Rough figures, taken from calculations and perturbed at random

4H-SiC (P63mc), C on Si's site next to F on C's site
functional: approximate HSE06
transition level above valence band (+2/+1): 1.48 eV

alpha-Al2O3 (R-3c), Cl on O's site next to Hf on Al's site
functional: approximate HSE06
transition level above valence band (+2/+1): 6.08 eV